Learned estimates of DFT results:

Formula & Space group & Functional & Result \\
\hline
MgNa$_{4}$O$_{3}$ & Cc, monoclinic & ML-r2SCAN meta-GGA & electronic dielectric constant 2.75 \\
O & P3$_{1}$21, trigonal & ML-HSE06 hybrid DFT & electronic dielectric constant 2.70 \\
Mn$_{4}$MgTe$_{5}$ & I-4, tetragonal & ML-r2SCAN meta-GGA & ion-clamped dielectric constant (r²SCAN) 6.04 \\
HfPbSiO$_{5}$ & P-1, triclinic & ML-r2SCAN meta-GGA & electronic dielectric constant 4.11 \\
YBiO$_{3}$ & R3m, rhombohedral & ML-HSE06 hybrid DFT & electronic dielectric constant 3.97 \\
AuYOTe & P4/nmm, tetragonal & ML-HSE06 hybrid DFT & electronic dielectric constant 8.8 \\
GaNaO$_{2}$ & P6$_{3}$/mmc, hexagonal & ML-r2SCAN meta-GGA & electronic dielectric constant 3.33 \\
Ca$_{2}$GeS$_{4}$ & R-3c, rhombohedral & ML-r2SCAN meta-GGA & ion-clamped dielectric constant (r²SCAN) 4.45 \\